Surrogate-model predictions (not first-principles results)

We ran ML-r2SCAN meta-GGA on Ba$_{2}$Rh$_{4}$GaAs$_{3}$ [P$\bar{4}$m2, no. 115] (remark: probably metallic, and in good metals electrons carry most of the heat) and found that its minimum lattice thermal conductivity is 0.658 W/(m K).
When Cs$_{3}$RbV$_{2}$O$_{7}$ [C2/m, no. 12] is calculated with ML-r2SCAN meta-GGA, the predicted least direct gap slope with log volume is -0.56 eV.